Surrogate-model predictions

| compound | space group | system | functional | remark | result |
|---|---|---|---|---|---|
| wurtzite ZnO | - | Al occupying one Zn site as a nearest neighbour of the P_O substitutional defect | ML-estimated HSE06 | shallow levels aren't counted | energy of the +2/+1 transition below the conduction band bottom 2.12 eV |
| α-Al2O3 | R-3c | W at a site normally held by Al next to the O interstitial | surrogate HSE06 | shallow levels aren't counted | ε(+1/0) measured down from the conduction band edge 4.39 eV |
| baddeleyite (ZrO2) | - | one Si atom in place of a host Zr atom and substitutional Zn on the Zr site on neighbouring sites | estimated HSE06 | shallow levels aren't counted | energy of the -2/-3 transition below the conduction band bottom 0.08 eV |
| SiGe, ordered as zinc blende (the real alloy is random) | - | nearest-neighbour configuration of one Al atom in place of a host Ge atom and Zn substituting for Si | ML-estimated HSE06 | shallow levels aren't counted | depth of the -1/-2 level below the CBM 0.4 eV |
| monoclinic HfO2 | - | Li atom at an interstitial site beside As at a Hf site | ML-predicted HSE06 | shallow levels aren't counted | transition level below conduction band (+2/0) 2.66 eV |